Within ML-r2SCAN+rVV10 with HSE06 band edges, a film of AgMg(110) on Sr$_{2}$TiO$_{4}$(001) is found to have an n-SBH of 0.25 eV.

Within ML-r2SCAN+rVV10, Y$_{4}$HgTe$_{3}$ (R$\bar{3}$m, no. 166) is found to have a shear modulus of 30.7 GPa.

β-Al0.5In0.25Ga1.25O3/β-In0.5Ga1.5O3 on β-Al0.25Ga1.75O3(−201) was studied in an ML model of a dielectric-dependent hybrid+SOC (remark: this method failed a lab check), where its CBO (second layer − the first layer) equals -0.46 eV.

a (001)-oriented LiPb$_{2}$IO$_{6}$ surface (P2$_{1}$/c, no. 14) (from the bulk band edges) was studied in ML-DFT (r2SCAN), where its ionization energy equals 5.82 eV.

Within ML-DFT (r2SCAN), a (100)-oriented Sr$_{3}$Hf$_{2}$O$_{6}$ surface (C2, no. 5) is found to have a surface energy γ of 0.78 J/m^2.

the LaScO$_{3}$/PbZr$_{x}$Hf$_{1-x}$O$_{3}$ (x = 0.5) heterojunction on PbHf$_{0.75}$Sn$_{0.25}$O$_{3}$(001) was studied in an ML model of a dielectric-dependent hybrid+SOC (remark: this method failed a lab check), where its VBO (first layer − the second layer) equals -0.81 eV.

FeAs$_{2}$(010) (Pnnm)/AgCd$_{2}$GaS$_{4}$(100) (Pmn2$_{1}$) was studied in ML-r2SCAN+rVV10 (remark: this method failed a lab check), where its ideal work of separation (W$_{sep}$) equals 0.77 J/m^2.

Sc3Bi2Se (Immm) was studied in ML-DFT (r2SCAN), where its K$_{0}$ equals 69 GPa.

Within ML-DFT (r2SCAN), a (20$\bar{1}$)-oriented Rb$_{4}$WS$_{5}$ surface (P2$_{1}$/m, no. 11) is found to have an ionization energy of 3.77 eV.

Within ML-DFT (r2SCAN), the (0001) surface of Mg2IrCo (P63/mmc) is found to have a surface energy γ of 1.03 J/m^2.

Y$_{2}$Be$_{3}$B$_{6}$O$_{15}$ (Cc, no. 9) was studied in ML-r2SCAN+rVV10, where its conduction-band effective mass equals 2.69 mₑ.

NbB on 4H-SiC(000-1) was studied in ML-r2SCAN with HSE06 band edges (remark: this method failed a lab check), where its n-SBH equals 1.56 eV.